Surrogate-model predictions

When I41/amd ScVO4(100) on Immm Na2PtO2(001) is calculated with ML-predicted r²SCAN+rVV10, the ideal work of separation is 0.7 J/m^2.

We ran ML-predicted r²SCAN+rVV10 on V2AlC(10-10) (P6_3/mmc)/SrGa4(101) (I4/mmm) and found that its ideal work of separation is 1.8 J/m^2.

When Hf2Si(101) (I4/mcm)/Ti2GaC(0001) (P6_3/mmc) is calculated with ML-predicted r²SCAN+rVV10, the ideal work of separation is 3.8 J/m^2.

We ran ML-predicted r²SCAN+rVV10 on In(101) (I4/mmm)/VB(001) (Cmcm) and found that its ideal work of separation is 2.5 J/m^2.

We ran ML-predicted r²SCAN+rVV10 on TaS2(0001) (P6_3/mmc)/SnS(100) (Pnma) (remark: this method failed a lab check: work of separation) and found that its ideal work of separation is 0.6 J/m^2.

We ran ML-predicted r²SCAN+rVV10 on Ti3AlC2(0001) (P6_3/mmc)/CuAl(10-1) (C2/m) and found that its ideal work of separation is 3.6 J/m^2.

When a NiAl(110)/YTaO4(010) stack is calculated with ML-predicted r²SCAN+rVV10 (remark: this method failed a lab check: a work of adhesion's change between two substrates), the ideal work of separation is 0.7 J/m^2.

When Fd-3m LaRh2(100) on Pnnm RuAs2(010) is calculated with ML-predicted r²SCAN+rVV10 (remark: this method failed a lab check: work of separation), the ideal work of separation is 2.7 J/m^2.

We ran ML-predicted r²SCAN+rVV10 on ZrC(100) (Fm-3m)/Ti3InN(110) (Pm-3m) and found that its ideal work of separation is 3.3 J/m^2.

When TiSb2(101) (I4/mcm)/YSi2(10-10) (P6/mmm) is calculated with ML-predicted r²SCAN+rVV10, the ideal work of separation is 1.4 J/m^2.

We ran ML-predicted r²SCAN+rVV10 on V3B2(100) (P4/mbm)/ZrRh3(110) (Pm-3m) and found that its ideal work of separation is 5.7 J/m^2.

We ran ML-predicted r²SCAN+rVV10 on an Ir(001)/W-ended W2B(001) stack (remark: this method has passed no lab check, and failed one on pairs that react) and found that its ideal work of separation is 7.1 J/m^2.

We ran ML-predicted r²SCAN+rVV10 on MgO(100) (Fm-3m)/Cs2HgO2(001) (I4/mmm) and found that its ideal work of separation is 0.3 J/m^2.

We ran ML-predicted r²SCAN+rVV10 on MnTe(0001) (P6_3/mmc)/Ga2AsP(100) (P-4m2) [zincblende (110)] and found that its ideal work of separation is 0.6 J/m^2.

When TiSi2(021) (Cmcm)/Co(10-10) (P6_3/mmc) is calculated with ML-predicted r²SCAN+rVV10, the ideal work of separation is 3.5 J/m^2.

When P4/mbm Hf3Si2(110) on P2/c GdTaO4(010) is calculated with ML-predicted r²SCAN+rVV10 (remark: this method failed a lab check: work of separation), the ideal work of separation is 2.2 J/m^2.

We ran ML-predicted r²SCAN+rVV10 on Cu3Au(100) (Pm-3m)/HoTl(100) (Pm-3m) and found that its ideal work of separation is 3.2 J/m^2.

We ran ML-predicted r²SCAN+rVV10 on I4/mcm Co2B(101) on F-43m AlP(110) (remark: this method failed a lab check: work of separation) and found that its ideal work of separation is 2.4 J/m^2.

We ran ML-predicted r²SCAN+rVV10 on Pt(111) (Fm-3m)/Fe2B(101) (I4/mcm) and found that its ideal work of separation is 4.5 J/m^2.

We ran ML-predicted r²SCAN+rVV10 on Pd13Te3(100) (Fd-3m)/Bi2OS2(001) (P4/nmm) (remark: this method failed a lab check: work of separation) and found that its ideal work of separation is 1.2 J/m^2.

When CoAl(110) on RuB2(210) (ruthenium diboride structure) is calculated with ML-predicted r²SCAN+rVV10 (remark: this method has passed no lab check, and failed one on pairs that react), the ideal work of separation is 3.7 J/m^2.

We ran ML-predicted r²SCAN+rVV10 on an Al(001)/α-silicon nitride-structured Si3N4(0001) stack (remark: this method failed its lab check) and found that its ideal work of separation is 2 J/m^2.

When ZrRh3(110) (Pm-3m)/Sb2Se3(101) (Pnma) is calculated with ML-predicted r²SCAN+rVV10 (remark: this method failed a lab check: work of separation), the ideal work of separation is 2.5 J/m^2.

When HfSiS(001) (P4/nmm)/Pd7Se2(001) (P2_1/c) is calculated with ML-predicted r²SCAN+rVV10, the ideal work of separation is 1.1 J/m^2.

We ran ML-predicted r²SCAN+rVV10 on La(100) (Fm-3m)/HfO2(010) (Pbca) (remark: this method failed a lab check: work of separation) and found that its ideal work of separation is 2.6 J/m^2.

When Al(100) (Fm-3m)/ZrAl3(001) (I4/mmm) is calculated with ML-predicted r²SCAN+rVV10, the ideal work of separation is 2.9 J/m^2.

We ran ML-predicted r²SCAN+rVV10 on PtSe2(0001) (P-3m1)/Al4C3(0001) (R-3m) (remark: this method failed a lab check: work of separation) and found that its ideal work of separation is 0.4 J/m^2.

We ran ML-predicted r²SCAN+rVV10 on Hf2Si(211) (I4/mcm)/BaB2O4(11-20) (R3c) (remark: this method failed a lab check: work of separation) and found that its ideal work of separation is 1.2 J/m^2.

We ran ML-predicted r²SCAN+rVV10 on TiAlN2(001) (P4/mmm) [rock salt (100)]/YSi2(10-10) (P6/mmm) and found that its ideal work of separation is 2.7 J/m^2.

When Pm-3m VRh3(100) on Immm LiC(011) is calculated with ML-predicted r²SCAN+rVV10 (remark: this method failed a lab check: work of separation), the ideal work of separation is 2 J/m^2.

When Cmcm TaB(010) on F-43m GaAs(110) is calculated with ML-predicted r²SCAN+rVV10 (remark: this method failed a lab check: work of separation), the ideal work of separation is 3.1 J/m^2.

We ran ML-predicted r²SCAN+rVV10 on a K(110)/rock salt-structured TaN(001) stack (remark: this method has passed no lab check, and failed one on pairs that react) and found that its ideal work of separation is 0.7 J/m^2.